the interface of In0.0625Ga0.9375As0.0625Sb0.9375 with Mg0.3125Hg0.6875Te, strained to ZnTe (001) was studied in ML-HSE06+SOC, where its estimated bandgap of In0.0625Ga0.9375As0.0625Sb0.9375 equals 0.444 eV.
Si0.8125Ge0.15625Sn0.03125/In0.5Al0.125Ga0.375P on GaAs(001) was studied in ML-HSE06+SOC, where its estimated bandgap of Si0.8125Ge0.15625Sn0.03125 equals 0.81 eV.
Hg0.625Cd0.375S0.3125Se0.6875/In0.125Al0.875As0.1875Sb0.8125 on AlSb(001) was studied in ML-HSE06+SOC, where its estimated bandgap of Hg0.625Cd0.375S0.3125Se0.6875 equals 0.326 eV.
Within ML-HSE06+SOC, In0.1875Al0.125Ga0.6875As/GaAs0.9375Sb0.0625 on GaAs(001) is found to have an estimated bandgap of In0.1875Al0.125Ga0.6875As of 1.22 eV.
the interface of InN with Al0.625In0.375N, strained to In0.045Ga0.955N (0001) was studied in ML-HSE06+SOC, where its estimated bandgap of InN equals 0.64 eV.
the interface of In0.5Al0.1875Ga0.3125As with Al0.0625In0.9375As, strained to InP (001) was studied in ML-HSE06+SOC, where its estimated bandgap of In0.5Al0.1875Ga0.3125As equals 0.92 eV.
AlN/Mg0.125Cd0.125Zn0.75O on Mg0.125Zn0.875O(0001) was studied in ML-HSE06+SOC, where its estimated bandgap of AlN equals 4.57 eV.
AlAs0.9375P0.0625/In0.4375Al0.5625As on GaP(001) was studied in ML-HSE06+SOC, where its estimated bandgap of AlAs0.9375P0.0625 equals 1.65 eV.
the interface of GaSb0.75As0.25 with Al0.1875In0.8125As, strained to AlP (001) was studied in ML-HSE06+SOC, where its estimated bandgap of GaAs0.25Sb0.75 equals 0.433 eV.
Within ML-HSE06+SOC, the interface of In0.3125Ga0.6875As0.5P0.5 with Ga0.4375Al0.5625As, strained to Al0.75Ga0.25P (110) is found to have an estimated bandgap of In0.3125Ga0.6875As0.5P0.5 of 1.24 eV.
Within ML-HSE06+SOC, the interface of InAs with In0.25Al0.0625Ga0.6875Sb, strained to In0.125Al0.875Sb (001) is found to have an estimated bandgap of InAs of 0.170 eV.
Within ML-HSE06+SOC, the interface of In0.125Al0.6875Ga0.1875N with Ga0.125Al0.875N, strained to GaN (10−10) is found to have an estimated bandgap of In0.125Al0.6875Ga0.1875N of 3.87 eV.
Within ML-HSE06+SOC, the interface of Ga0.25Al0.75As with Ga0.875Al0.125As, strained to Al0.9375Ga0.0625As (001) is found to have an estimated bandgap of Al0.75Ga0.25As of 1.97 eV.
the interface of CdTe0.375S0.625 with In0.1875Ga0.8125As0.125Sb0.875, strained to InAs (110) was studied in ML-HSE06+SOC, where its estimated bandgap of CdS0.625Te0.375 equals 1.29 eV.
Within ML-HSE06+SOC, the interface of Ge0.40625Si0.59375 with GaAs0.25N0.625Sb0.125, strained to Ge (110) is found to have an estimated bandgap of Si0.59375Ge0.40625 of 0.91 eV.
the interface of AlSb with Ga0.75Al0.25As, strained to GaAs (110) was studied in ML-HSE06+SOC, where its estimated bandgap of AlSb equals 0.481 eV.
the interface of In0.125Ga0.875As0.125Sb0.875 with In0.1875Al0.8125As0.6875Sb0.3125, strained to GaSb (001) was studied in ML-HSE06+SOC, where its estimated bandgap of In0.125Ga0.875As0.125Sb0.875 equals 0.380 eV.
the interface of Ge with GaP0.25As0.75, strained to GaAs (110) was studied in ML-HSE06+SOC, where its estimated bandgap of Ge equals 0.70 eV.
Within ML-HSE06+SOC, the interface of In0.1875Al0.5Ga0.3125P with Ga0.5625In0.4375As, strained to GaSb (001) is found to have an estimated bandgap of In0.1875Al0.5Ga0.3125P of 0.72 eV.
In0.8125Ga0.1875As/In0.4375Al0.125Ga0.4375As0.9375P0.0625 on InP(001) was studied in ML-HSE06+SOC, where its estimated bandgap of In0.8125Ga0.1875As equals 0.416 eV.
the interface of Ga0.625In0.375As with Ga0.8125Al0.1875As, strained to GaAs (001) was studied in ML-HSE06+SOC, where its estimated bandgap of In0.375Ga0.625As equals 0.81 eV.
In0.3125Ga0.6875P/Al0.1875Ga0.8125As on In0.25Al0.75As(001) was studied in ML-HSE06+SOC, where its estimated bandgap of In0.3125Ga0.6875P equals 1.61 eV.
InP/Hg0.6875Mg0.3125S on InP(001) was studied in ML-HSE06+SOC, where its estimated bandgap of InP equals 1.42 eV.
Within ML-HSE06+SOC, In0.0625Al0.9375Sb/InSb on InSb(110) is found to have an estimated bandgap of In0.0625Al0.9375Sb of 0.67 eV.
Within ML-HSE06+SOC, the interface of InP with In0.5Al0.5As0.375P0.625, strained to InP (110) is found to have an estimated bandgap of InP of 1.39 eV.
Within ML-HSE06+SOC, the interface of In0.1875Ga0.8125As0.8125P0.1875 with MgS, strained to AlAs0.6875P0.3125 (001) is found to have an estimated bandgap of In0.1875Ga0.8125As0.8125P0.1875 of 1.33 eV.
Within ML-HSE06+SOC, the interface of Ge0.0625Sn0.9375 with Ge0.40625Si0.59375, strained to MgS0.9375Te0.0625 (110) is found to have an estimated bandgap of Sn0.9375Ge0.0625 of 0.205 eV.
the interface of AlP0.5625As0.4375 with AlSb0.1875As0.8125, strained to AlAs0.8125Sb0.1875 (110) was studied in ML-HSE06+SOC, where its estimated bandgap of AlAs0.4375P0.5625 equals 1.82 eV.
GaSb/Al0.8125Ga0.1875As0.0625Sb0.9375 on GaSb(001) was studied in ML-HSE06+SOC, where its estimated bandgap of GaSb equals 0.59 eV.
the interface of In0.3125Al0.5625Ga0.125P with In0.375Al0.0625Ga0.5625P, strained to GaAs (001) was studied in ML-HSE06+SOC, where its estimated bandgap of In0.3125Al0.5625Ga0.125P equals 2.07 eV.
Within ML-HSE06+SOC, the interface of Ga0.6875In0.3125Sb with MgTe0.1875Se0.8125, strained to InAs0.9375Sb0.0625 (001) is found to have an estimated bandgap of In0.3125Ga0.6875Sb of 0.362 eV.
the interface of GaP0.5625As0.4375 with Mg0.5625Zn0.4375Te, strained to In0.03Al0.97P (110) was studied in ML-HSE06+SOC, where its estimated bandgap of GaAs0.4375P0.5625 equals 2.00 eV.